Estimated by a model fitted to DFT

According to ML-estimated r2SCAN+rVV10, rhombohedral Sb(0001) on cubic ScRh$_{3}$(100) has a W$_{sep}$ of 2.8 J/m².
According to ML-estimated r2SCAN+rVV10, orthorhombic TaB(111) on cubic CoSi$_{2}$(110) has a W$_{sep}$ of 3.9 J/m².
According to ML-estimated r2SCAN+rVV10, P63/mmc C(0001) on Im-3m Mo(100) has a W$_{sep}$ of 1.9 J/m².
According to ML-estimated r2SCAN+rVV10, Re(0001)/MgF$_{2}$(110) (remark: this method failed a lab check: a work of adhesion's change between two substrates) has a W$_{sep}$ of 0.7 J/m².